ML estimates

Q: What does ML-DFT (r2SCAN) give for the interface between ScNiGa2 and InAs(110)?
A: The interfacial energy per unit area (γ_int) is 0.44 J m⁻².